Rough figures, taken from calculations and perturbed at random

| Formula | Space group | Case | Method | Fixed-charge binding energy (q = +2) [eV] |
|---|---|---|---|---|
| monoclinic HfO2 | P21/c | first-neighbour pair formed by the O monovacancy and F substituting for O | approximate HSE06 | -0.36 |